Learned estimates of DFT results for materials that may not exist (not calculations)

When amorphous Si50Al39Ti11 oxynitride with 32% N is calculated with ML-r2SCAN (remark: a learned potential made the glass), the estimated E$_g$ including tail states is 2.1 eV.

We ran ML-r2SCAN+D3 on amorphous germanium-silicon-sulfur (14 at.% Ge, 23 at.% Si and 63 at.% S) (remark: a learned potential made the glass) and found that its estimated E$_{gap}$ (excl. tail states) is 2.6 eV.

We ran ML-r2SCAN+D3 on amorphous As43Te57 (remark: a learned potential made the glass) and found that its estimated E$_{gap}$ (excl. tail states) is 1.0 eV.

We ran ML-HSE06 on amorphous tin-silicon-tellurium-selenium (38 at.% Sn, 8 at.% Si, 30 at.% Te and 24 at.% Se) (remark: a learned potential made the glass) and found that its estimated E$_{gap}$ (excl. tail states) is 1.6 eV.

We ran ML-r2SCAN+D3 on amorphous germanium-silicon-tellurium-selenium (17 at.% Ge, 16 at.% Si, 10 at.% Te and 57 at.% Se) (remark: a learned potential made the glass) and found that its estimated E$_{gap}$ (excl. tail states) is 1.7 eV.

When amorphous gallium-arsenic-tellurium (17 at.% Ga, 15 at.% As and 68 at.% Te) is calculated with ML-HSE06 (remark: a learned potential made the glass), the estimated E$_{gap}$ (excl. tail states) is 1.3 eV.

We ran ML-r2SCAN on a-Y-Ta-O (cation ratio Y:Ta = 53:47) (remark: a learned potential made the glass) and found that its estimated E$_g$ including tail states is 3.9 eV.

We ran ML-HSE06 on amorphous Al69Mg26Si5 oxide (remark: a learned potential made the glass) and found that its estimated E$_g$ including tail states is 5.0 eV.